Properties predicted by machine learning for real and hypothetical materials (not first-principles results).

crystal; space group; case; method; surface energy [J/m²]
Y2BaS4(011) surface; Pnma, orthorhombic; -; ML-DFT (r2SCAN); 0.76
Ga2Rb5O4(0001) surface; P-3m1, trigonal; -; ML-DFT (r2SCAN); 0.12
silver bismuth selenide (AgBiSe2); R-3m, rhombohedral; (01-12) surface; ML-r²SCAN+rVV10; 0.48
Al2H3Ba(221) surface; Pn-3m, cubic; -; ML-DFT (r2SCAN); 0.48
Dy5Ag4S7; P222; (011) surface; ML-DFT (r2SCAN); 0.69
Mo7Cu2Ir(103) surface; P4/mnc, tetragonal; -; ML-DFT (r2SCAN); 2.85
Cs2GeSe4(11-1) surface; C2/m, monoclinic; -; ML-r²SCAN+rVV10; 0.22
BiTi2PuCe3CsO14(10-14) surface; R3, rhombohedral; -; ML-r²SCAN+rVV10; 0.89
cadmium orthogermanate (Cd2GeO4); Pnma, orthorhombic; (310) surface; ML-DFT (r2SCAN); 0.87
Cr2CsOS2(01-12) surface; P-3m1, trigonal; -; ML-DFT (r2SCAN); 0.39
Ni2Sc3Hf3Ge4(10-1) surface; P2/m, monoclinic; -; ML-DFT (r2SCAN); 1.67
Mg2PtY(001) surface; Pmmn, orthorhombic; -; ML-DFT (r2SCAN); 0.94